Calculated results with some random noise added

{"compound": "α-gallium nitride", "system": "Sc–vacancy defect pair (ScGa–VGa)", "method": "approximate HSE06", "remark": "Sc_Ga–v_Ga can rearrange into a lower defect", "pair binding energy (energy released on pairing) for (Sc_Ga–Va_Ga)⁰ from Sc_Ga⁰ + Va_Ga⁰ [eV]": -0.03}
{"compound": "hexagonal lanthana", "space_group": "P-3m1", "system": "Y–Y defect pair (YLa–YLa)", "method": "approximate HSE06", "remark": "a level of Y_La(-1) may be missing", "pair binding energy (energy released on pairing) for (Y_La–Y_La)⁻¹ from Y_La⁻¹ + Y_La⁰ [eV]": -0.12}
{"compound": "Si2N2O", "space_group": "Cmc21", "system": "C on N's site next to C on N's site", "method": "approximate HSE06", "pair binding energy (energy released on pairing) for (C_N–C_N)⁺² from C_N⁺¹ + C_N⁺¹ [eV]": 0.88}
{"compound": "β-silicon nitride", "system": "P–vacancy defect pair (PSi–VSi)", "method": "approximate HSE06", "remark": "P_Si–v_Si can rearrange into a lower defect; v_Si(-4) may not be converged; v_Si can rearrange into a lower defect", "pair binding energy (energy released on pairing) for (P_Si–Va_Si)⁻³ from P_Si⁺¹ + Va_Si⁻⁴ [eV]": 3.04}
{"compound": "m-hafnia", "system": "Si–N defect pair (Si_Hf–N_i)", "method": "approximate HSE06", "remark": "N_i can rearrange into a lower defect", "pair binding energy (energy released on pairing) for Fermi level at the host's own trapped hole's level [eV]": 2.82}
{"compound": "beta-Ga2O3", "space_group": "C2/m", "system": "Al on Ga's site next to Mg on Ga's site", "method": "approximate HSE06", "pair binding energy (energy released on pairing) for (Al_Ga–Mg_Ga)⁻¹ from Al_Ga⁰ + Mg_Ga⁻¹ [eV]": 0.04}
{"compound": "4H-SiC", "space_group": "P63mc", "system": "Al on Si's site next to a vacancy of Si", "method": "approximate HSE06", "remark": "Al_Si–v_Si(0) can rearrange into a lower defect; Al_Si–v_Si can rearrange into a lower defect; v_Si can rearrange into a lower defect", "pair binding energy (energy released on pairing) for neutral pair from neutral constituents [eV]": 0.49}
{"compound": "α-Al2O3", "space_group": "R-3c", "system": "La on Al's site next to a vacancy of O", "method": "approximate HSE06", "pair binding energy (energy released on pairing) for (La_Al–Va_O)⁺² from La_Al⁰ + Va_O⁺² [eV]": 2.27}
{"compound": "rhombohedral perovskite LAO", "system": "vacancy–vacancy defect pair (VLa–VO)", "method": "approximate HSE06", "pair binding energy (energy released on pairing) for (Va_La–Va_O)⁺¹ from Va_La⁻¹ + Va_O⁺² [eV]": 0.6}
{"compound": "monoclinic zirconium dioxide", "space_group": "P2_1/c", "system": "Ca–Ca defect pair (CaZr–CaZr)", "method": "approximate HSE06", "remark": "the host may rearrange around Ca_Zr–Ca_Zr(+1); a lower state of Ca_Zr–Ca_Zr(+1) may be missing; the host may rearrange around Ca_Zr(0)", "pair binding energy (energy released on pairing) for (Ca_Zr–Ca_Zr)⁺¹ from Ca_Zr⁰ + Ca_Zr⁰ + h⁺ [eV]": 0.81}
{"compound": "hexagonal boron nitride", "system": "Be–C defect pair (BeB–CB)", "method": "approximate HSE06", "pair binding energy (energy released on pairing) for neutral pair from neutral constituents [eV]": 4.21}
{"compound": "diamond cubic silicon", "system": "S–Ni defect pair (S_Si–Ni_i)", "method": "approximate HSE06", "pair binding energy (energy released on pairing) for (S_Si–Ni_i)⁰ from S_Si⁰ + Ni_i⁰ [eV]": 0.82}